Neural-network predictions for materials that may not exist:

## BaAgYTe3 (space group Cmcm)
ML-r2SCAN+rVV10 results
vibrational free energy at 1000 K: -536 meV per atom

## YRhGa3Ge (space group I4/mmm)
ML-r2SCAN results
Pugh ratio (K/G): 2.0

## La2GeO4S (space group Pbcm)
ML-HSE06 results
estimated minimum direct band gap: 3.8 eV

## Mg2RhAu3 (space group Pm)
ML-r2SCAN results
Im(ε) at 633 nm: 19